# ML estimates for materials that may not exist

According to ML-HSE06 hybrid DFT, Ca$_{4}$AsNO(001) (Cmcm, No. 63) (from the bulk band edges) has an IP of 2.66 eV.
At the ML model of a learned potential level, amorphous Si21As15S64 shows a volumetric mass density of 2.04 g/cm³.
According to ML-r2SCAN with HSE06's shift, amorphous Ta56Al35Sb9 oxide (remark: a learned potential made the glass; this method failed a lab check) has an estimated Tauc gap of 4.74 eV.
According to ML-HSE06 with spin–orbit coupling, Hg$_{x}$Mg$_{1-x}$Te (x = 0.375)/Cd$_{0.3125}$Mg$_{0.6875}$S$_{0.1875}$Te$_{0.8125}$, (001) orientation, at the in-plane lattice constant of CdTe (remark: this method failed a lab check) has a conduction band offset (Cd$_{0.3125}$Mg$_{0.6875}$S$_{0.1875}$Te$_{0.8125}$ relative to Hg$_{0.375}$Mg$_{0.625}$Te) of 0.41 eV.
According to ML-r2SCAN meta-GGA, Sr$_{3}$WO$_{6}$(110) (C2/m, No. 12) has an E$_{surf}$ of 0.90 J m⁻².
At the ML-r2SCAN meta-GGA level, Zr$_{3}$Sb on top of a-Al$_{2}$O$_{3}$ (remark: a learned potential made the glass) shows an unrelaxed work of adhesion of 1.72 J m⁻².
According to ML-r2SCAN+rVV10, Rb$_{2}$O (I4/m, No. 87) has an estimated energy band gap of 1.48 eV.
According to ML-r2SCAN+rVV10 with HSE06 band edges, As$_{\mathrm{Se}}$ in RbAgSe$_{4}$ (P2$_{1}$2$_{1}$2$_{1}$, No. 19) (optimal growth conditions for forming the defect) (remark: further charges may be stable) has a defect formation energy at mid-gap of 0.91 eV.
At the ML-r2SCAN meta-GGA level, Zn$_{20}$PdSe$_{21}$(20$\bar{1}$) (C2/m, No. 12) shows an E$_{surf}$ of 0.42 J m⁻².
At the ML-DD-RSH-CAM level, N$_{\mathrm{S}}$ in CaAgScS$_{3}$ (P2$_{1}$/m, No. 11) (remark: further charges may be stable) shows a (0/-) defect level above the top of the valence band of 0.07 eV.
At the ML-HSE06 hybrid DFT level, F$_{\mathrm{Te}}$ in RhGeTe$_{3}$ (R$\bar{3}$, No. 148) (remark: further charges may be stable) shows a (+/0) defect level above the top of the valence band of 0.29 eV.
At the ML-r2SCAN+rVV10 with HSE06 band edges level, ZnF$_{2}$(110) (rutile structure) covered by Bi(0001) shows an n-type Schottky barrier of 0.74 eV.